Rough figures, taken from calculations and perturbed at random

{"compound": "wurtzite AlN", "system": "Mg_Al-Mg_Al complex", "method": "approximate HSE06", "transition level above valence band (+1/0) [eV]": -0.32}